Properties predicted by machine learning for possibly hypothetical materials (not calculations):

[ML-r2SCAN and r2SCAN+rVV10] trigonal Mg₂ZnCl₆ (space group P3̄1m): static permittivity = 6.39
[ML-r2SCAN with HSE06 band edges] CuTe on c-BN(001) (remark: this method failed a lab check): electron barrier = 3.40 eV
[ML-HSE06] hexagonal zinc polonide (space group P6₃mc): predicted band gap = 0.62 eV
[ML-PBEsol] CrRh4ZnGa2 (space group P4/mmm), (110) surface: work function = 4.73 eV